Task: estimate the ML-r2SCAN result for ScIn2Ag5PdAu8 (I4/mmm).
Answer: ρ(300 K) 11.6 μΩ·cm

Q: What does ML-PBEsol + spin-orbit coupling give for the Mn-Ru-Ir compound MnRuIr3 (C2/m)?
A: The ρ(300 K) is 37.5 μΩ·cm.

Task: estimate the ML-PBEsol result for FeNi2CuN (P4/mmm).
Answer: ρ(300 K) 37.0 μΩ·cm

Task: estimate the ML-r2SCAN result for CoGaGe2 (cobalt gallium germanide) (R-3m).
Answer: ρ(300 K) 28.0 μΩ·cm

Task: estimate the ML-r2SCAN result for BaIn4Sn2 (P42/mnm).
Answer: ρ(300 K) 46.4 μΩ·cm

Task: estimate the ML-r2SCAN result for Ba6Zn3Si10 (barium zinc silicide) (Pnma).
Answer: ρ(300 K) 155 μΩ·cm

Task: estimate the ML-r2SCAN result for Nd2BiCl (P63/mmc).
Answer: ρ(300 K) 60 μΩ·cm

Task: estimate the ML-r2SCAN result for ZnIn5N6 (zinc indium nitride) (P31m).
Answer: ρ(300 K) 54 μΩ·cm